At the ML-DFT-HSE06 level, a monoclinic Gd2MgNiO6(100) slab (P21/c, No. 14) (from the bulk band edges) shows an ionization energy of 7.32 eV.